| Crystal | Space group | Case | Method | Ionization energy [eV] |
|---|---|---|---|---|
| Sr3TiO5 (101) surface | I4/mcm, tetragonal | from the bulk band edges | ML-HSE06 | 5.53 |